In place of calculations or measurements, all entries below give a machine-learned model's estimate of what the named method would yield. Some random noise has been added.

If surrogate r2SCAN is used for the Ru_i defect at the amorphous Dy2O3/SiGe(001) interface (remark: an idealized interface; a learned potential made the glass), the resulting best-site segregation energy (interface minus semiconductor interior) is about -0.29 eV.
Using surrogate HSE06, we find that the neutral-pair binding energy for Ti on the Ge sublattice next to a single In atom replacing Ge in quartz-type GeO2 is 1.07 eV.
The surrogate HSE06 result for the attachment energy (one extra neutral interstitial joining a neutral cluster, positive if bound) of the complex formed when one vanadium atom in an interstitial position joins a complex of one vacancy and four B on adjoining lattice sites in germanium is 4.0 eV.
At the surrogate HSE06 level, the defect-pair binding energy for the first-neighbour pair formed by the W interstitial and one As atom in place of a host O atom in TiO2 (P42/mnm) (remark: all defects neutral) is about 1.6 eV.
In the surrogate r2SCAN+rVV10 description of an overlayer of TiN(001) on WB(112) (α-MoB structure) with 1.3e15 atoms/cm² of Cl at the buried interface (remark: this method has passed no lab check, and failed one on pairs that react), the work of separation (relaxed, with the impurity staying on whichever surface gives the lower energy) is 2.4 J/m².
Entry for an extra Co atom between lattice sites added to a vacant site bordered by one P in substitutional positions in Si (Fd-3m): surrogate HSE06 capture energy (drop in energy on adding one neutral interstitial to the neutral cluster) = 4.0 eV.
What does surrogate r2SCAN give for the interface segregation energy (lowest-energy interface site minus semiconductor bulk site) of one Mn atom in an interstitial position placed at the ScPt-on-SiGe(001) interface (remark: an idealized interface)? about -2.0 eV.
The value we adopt for the surrogate HSE06 neutral-pair binding energy (positive when the pair is more stable than its separate neutral parts) of one W atom in an interstitial position immediately neighbouring substitutional Hf in germanium is 1.7 eV.
Our surrogate r2SCAN estimate of the work of separation (relaxed, with the impurity staying on whichever surface gives the lower energy) for an interface holding B at 1/2 monolayer coverage between Rh(111) and olivine-type BeAl2O4(100) (remark: not checked against measurements) is 2.4 J/m².
According to surrogate HSE06, the neutral complex binding energy for Mg substituting for Si next to Zn on a host lattice site in Si equals 1.64 eV.
Q: What is the surrogate HSE06 binding energy (drop in energy from two distant neutral defects to one neutral pair) for a pair of adjacent defects in bulk 2H-WS2 comprising a single W vacancy and Hf at a site normally held by W? A: 0.5 eV.
The surrogate r2SCAN number for the interface segregation energy (referenced to the dopant inside the semiconductor, negative if the best interface site attracts it) of substitutional In in the interfacial region of Pt2Ga3/Si(111) (remark: an idealized interface) is -1.7 eV.
